HfAl3 on Si(110)
functional: ML-r²SCAN
specific interfacial energy: 1.09 J m⁻²

ScWN3 (space group R3c), H in an interstitial position (H_{i})
functional: ML-HSE06
remark: further charges may be stable
charge-state transition level (1+/0) referenced to the VBM: 2.49 eV

RbRhPb4(101) slab (space group I4/mcm)
functional: ML-r²SCAN
WF: 3.02 eV

C10H8O6Zn (space group C2/c)
functional: ML-r2SCAN+rVV10
m_h*: 6.6 m_e

Sr2IrGe2(001) slab (space group C2/m)
functional: ML-r²SCAN
surface energy γ: 0.57 J m⁻²

amorphous silicon-arsenic-tellurium (5 at.% Si, 20 at.% As and 75 at.% Te)
functional: ML-r2SCAN+rVV10
remark: a learned potential made the glass
formation energy relative to the pure elements: 0.11 eV/atom

Zr5Si3/AlN(0001)
functional: ML-r2SCAN with HSE06 band edges
remark: this method failed a lab check
barrier height Φ_Bn: 2.07 eV

a-SiO2/(Ag,Ca)O_x/a-HfO2 (Ag:Ca = 75:25 in the interlayer)
functional: ML-r²SCAN
remark: a learned potential made the glass; this method failed a lab check; the HfO2 is largely crystalline
V_th shift: -0.977 V

CaPdIn (space group P63/mmc)
functional: ML-r²SCAN
estimated E_gap: 0.00 eV

largely disordered Cd3Al/a-ZrO2 stack
functional: ML-r²SCAN
remark: a learned potential made the glass; this method failed a lab check
effective metal work function: 3.70 eV

ordered HgSn1.5Ge0.5PSe2 (space group P-4m2)
functional: ML-r²SCAN
bulk modulus: 37.8 GPa

Ba3MoN4(001) slab (space group Pbca), from the bulk band edges
functional: ML-HSE06
ionisation energy: 2.77 eV

BaBe2WN4 (space group P31c), neutral N monovacancy (V_{N}), N-rich chemical potentials
functional: ML-r²SCAN
E_form: 3.45 eV

Ag(111) bonded to Ca-terminated CaTiO3(010)
functional: ML-r2SCAN+rVV10 with HSE06 band edges
barrier height Φ_Bn: 1.53 eV

ordered Cs0.375K0.125Rb0.25Na0.25H (space group P21/c)
functional: ML-r²SCAN
CBM effective mass: 0.61 m_e

Si0.40625Ge0.59375/In0.625Al0.375P on Al0.0625Ga0.9375P(001)
functional: ML-HSE06 + spin-orbit coupling
remark: this method failed a lab check
band offset VBM(first layer) − VBM(second layer): 0.78 eV